Machine-learning estimates, not calculations

NbP(103) on top of SrSn(010) was studied in ML-predicted r²SCAN+rVV10, where its ideal work of separation equals 1.21 J m-2.
Nb(111) on top of TaN(10-11) [P-62m] was studied in ML-predicted r²SCAN+rVV10, where its ideal work of separation equals 3.83 J m-2.
Within ML-predicted r²SCAN+rVV10, Ta₂C(01-11) on top of MnIr(112) is found to have an ideal work of separation of 4.01 J m-2.
Within ML-predicted r²SCAN+rVV10, ZrSi(010) on top of InP(100) (remark: this method failed a lab check: work of separation) is found to have an ideal work of separation of 2.17 J m-2.
Within ML-predicted r²SCAN+rVV10, Cu₃Au(111) on top of BaAu₂O₄(110) (remark: this method failed a lab check: work of separation) is found to have an ideal work of separation of 1.63 J m-2.
PbTe(111) on top of SrSi₆N₈(010) was studied in ML-predicted r²SCAN+rVV10, where its ideal work of separation equals 0.61 J m-2.
Fm-3m ThP(100) on I4/mmm XeF2(101) was studied in ML-predicted r²SCAN+rVV10 (remark: this method failed a lab check: work of separation), where its ideal work of separation equals 4.19 J m-2.
Co₂FeAl(111) on top of Be(0001) was studied in ML-predicted r²SCAN+rVV10, where its ideal work of separation equals 4.72 J m-2.
ZnAl₂S₄(111) on top of CaCrO₄(100) was studied in ML-predicted r²SCAN+rVV10, where its ideal work of separation equals 0.83 J m-2.
Lu(0001) on top of Cu₃Sn(001) was studied in ML-predicted r²SCAN+rVV10, where its ideal work of separation equals 2.87 J m-2.
Within ML-predicted r²SCAN+rVV10, V₃B₂(100) on top of tetragonal MoO₂(101) is found to have an ideal work of separation of 3.66 J m-2.
P-6m2 NbN(10-10) on Pnma ZrPtGe(101) was studied in ML-predicted r²SCAN+rVV10, where its ideal work of separation equals 2.17 J m-2.
Within ML-predicted r²SCAN+rVV10, NiSb(10-11) on top of CrB₄(100) is found to have an ideal work of separation of 3.89 J m-2.
Ir₂P(110) on top of Mo₂N(001) was studied in ML-predicted r²SCAN+rVV10, where its ideal work of separation equals 3.42 J m-2.
Within ML-predicted r²SCAN+rVV10, PbTe(100) on top of AgGaTe₂(110) is found to have an ideal work of separation of 0.43 J m-2.
Within ML-predicted r²SCAN+rVV10, La₂Zr₂O₇(110) on top of Li₂CeP₂(10-11) is found to have an ideal work of separation of 0.79 J m-2.